Estimates, from a fitted model

Columns: ML-estimated lattice constant c [Å]; ML-estimated enthalpy of formation ΔH_f [eV/atom]; ML-estimated thermal conductivity k [W/mK]; ML-estimated modulus of compression [GPa]
CeCuGe3 (I4mm), 10.71, -0.53, 14.9, 86
LiTaN2 (I-42d), 8.61, -1.19, 8.4, 134
KAg2Si12Bi3O30 (P6/mcc), 15.16, -2.60, 1.70, 73
Cr0.99Bi0.01Cl3 (R-3), 20.33, -1.41, 2.12, 21.6
KCa2O3 (R-3m), 13.46, -2.71, 7.6, 84
CeCoGa (P-62m), 4.686, -0.55, 3.88, 78
MgLuFeZnO5 (P4mm), 11.75, -2.61, 4.96, 151
Cs3Na2O4 (P63/mmc), 9.16, -1.28, 0.80, 31.2
HoTa2Pt10 (I4/mmm), 10.99, -0.72, 22.9, 244
BaMnNb2Ag2O8 (P-3), 9.72, -2.33, 1.13, 121
Co3Sn1.08In0.92S2 (R-3m), 13.87, -0.40, 2.60, 110
KNi2Sb2 (I4/mmm), 13.18, -0.35, 14.7, 36.4
Sr2CoAg2(SO)2 (I4/mmm), 19.51, -1.55, 1.53, 69
Cs5BiK4O12 (P42/m), 8.67, -1.30, 0.76, 28.4
GaTlO2 (R-3m), 12.58, -1.59, 2.87, 74
AsCsO8S2 (P-3m1), 10.73, -1.65, 1.66, 20.6
Nd2SnSi2 (P4/mbm), 6.32, -0.77, 11.4, 71
Re0.66Ta0.34 (P63/mmc), 6.98, -0.17, 14.6, 329
Al0.69Zr5Si2.31 (P63/mcm), 5.25, -0.84, 11.7, 123
Cu1.9Mn0.1Ge (P-62m), 5.34, -0.04, 24.2, 117
PrVSe4 (I41/acd), 11.49, -1.26, 1.10, 52
Fe0.9Cu0.1TiO3 (R-3), 13.38, -2.56, 3.22, 178
Ce3Nd(IrAs)8 (I4/mmm), 9.44, -0.85, 2.61, 151
MnAlPd (P-62m), 4.702, -0.58, 23.5, 107